Estimates for ideal, clean interfaces

## Lu (0001)/CuAl2 (101)
ML-estimated r²SCAN+rVV10 results
ideal work of separation (W_sep): 3.09 J/m²

## P42/mnm CoGa3(001) on P-6m2 NbN(10-10)
ML-estimated r²SCAN+rVV10 results
ideal work of separation (W_sep): 2.21 J/m²

## P63/mmc NiAs(10-10) on F-43m BeSe(110)
ML-estimated r²SCAN+rVV10 results
remark: this method failed a lab check: work of separation
ideal work of separation (W_sep): 0.97 J/m²

## Fm-3m Pd(110) on R32 Ni3Se2(10-11)
ML-estimated r²SCAN+rVV10 results
ideal work of separation (W_sep): 2.23 J/m²

## Ni2Ge (100)/Hf3Ge2 (100)
ML-estimated r²SCAN+rVV10 results
ideal work of separation (W_sep): 4.22 J/m²

## Ti3AlC (111)/MoSe2 (0001)
ML-estimated r²SCAN+rVV10 results
remark: this method failed a lab check: work of separation
ideal work of separation (W_sep): 1.5 J/m²

## ScAlN2 (010) [wurtzite (10-10)]/SiC2N4 (110)
ML-estimated r²SCAN+rVV10 results
ideal work of separation (W_sep): 0.83 J/m²

## LaSe (100)/AlB2 (10-11)
ML-estimated r²SCAN+rVV10 results
ideal work of separation (W_sep): 1.88 J/m²

## Cu2CdSiS4 (010)/Sb2Te3 (0001)
ML-estimated r²SCAN+rVV10 results
ideal work of separation (W_sep): 0.29 J/m²

## Ti6Ge5 (010)/NbGa3 (112)
ML-estimated r²SCAN+rVV10 results
ideal work of separation (W_sep): 2.77 J/m²

## Hf (0001) on top of LaScO3 (010) (orthorhombic perovskite type)
ML-estimated r²SCAN+rVV10 results
remark: this method failed a lab check: a work of adhesion's change between two substrates
separation work: 2.11 J/m²

## tetragonal YSi2 (001)/LaCuOS (001)
ML-estimated r²SCAN+rVV10 results
remark: this method failed a lab check: work of separation
ideal work of separation (W_sep): 2.34 J/m²

## CoPt (100)/Ta3N5 (001)
ML-estimated r²SCAN+rVV10 results
remark: this method failed a lab check: work of separation
ideal work of separation (W_sep): 3.26 J/m²

## I41/amd Mo2N(001) on P4/nmm PbClF(001)
ML-estimated r²SCAN+rVV10 results
remark: this method failed a lab check: work of separation
ideal work of separation (W_sep): 0.8 J/m²

## CaSO4 (010)/RbHoO2 (0001)
ML-estimated r²SCAN+rVV10 results
ideal work of separation (W_sep): 0.19 J/m²

## YB12 (111)/PtF4 (010)
ML-estimated r²SCAN+rVV10 results
remark: this method failed a lab check: work of separation
ideal work of separation (W_sep): 4.29 J/m²

## β-W (111)/FeNi (100)
ML-estimated r²SCAN+rVV10 results
ideal work of separation (W_sep): 5.72 J/m²

## fcc Co (110)/rhombohedral LaAlO3 (01-12)
ML-estimated r²SCAN+rVV10 results
remark: this method failed a lab check: work of separation
ideal work of separation (W_sep): 1.41 J/m²

## KHgF3 (100)/TiO2 (100) (P42/mnm)
ML-estimated r²SCAN+rVV10 results
ideal work of separation (W_sep): 1.43 J/m²

## rhombohedral InSe (0001)/RbBr (100)
ML-estimated r²SCAN+rVV10 results
ideal work of separation (W_sep): 0.19 J/m²

## P4/mcc NbTe4(100) on F-43m BAs(100)
ML-estimated r²SCAN+rVV10 results
remark: this method failed a lab check: work of separation
ideal work of separation (W_sep): 0.81 J/m²

## Cu2O (110)/Ba2SnO4 (001)
ML-estimated r²SCAN+rVV10 results
ideal work of separation (W_sep): 1.64 J/m²

## TaON (11-1)/PbTe (100)
ML-estimated r²SCAN+rVV10 results
ideal work of separation (W_sep): 0.58 J/m²

## Re (10-11)/Pt (100)
ML-estimated r²SCAN+rVV10 results
ideal work of separation (W_sep): 5.6 J/m²

## Tc (0001)/SrCaSi (001)
ML-estimated r²SCAN+rVV10 results
remark: this method failed a lab check: work of separation
ideal work of separation (W_sep): 2.32 J/m²

## PbS (110)/Ge (110)
ML-estimated r²SCAN+rVV10 results
ideal work of separation (W_sep): 1.07 J/m²

## YSe (100)/NdScO3 (101)
ML-estimated r²SCAN+rVV10 results
remark: this method failed a lab check: work of separation
ideal work of separation (W_sep): 1.43 J/m²

## Fm-3m Ni(100) on I-42m Ag2BaGeS4(110)
ML-estimated r²SCAN+rVV10 results
remark: this method failed a lab check: work of separation
ideal work of separation (W_sep): 1.83 J/m²

## Fm-3m ThGe(100) on Im-3m Li(111)
ML-estimated r²SCAN+rVV10 results
ideal work of separation (W_sep): 1.38 J/m²

## AlGaAs2 (100) [zincblende (110)]/B (11-20)
ML-estimated r²SCAN+rVV10 results
ideal work of separation (W_sep): 1.63 J/m²

## Fe3O4 (100)/PbS (110)
ML-estimated r²SCAN+rVV10 results
remark: this method failed a lab check: work of separation
ideal work of separation (W_sep): 0.78 J/m²

## Pd3Sn (100)/YZn (100)
ML-estimated r²SCAN+rVV10 results
ideal work of separation (W_sep): 3.96 J/m²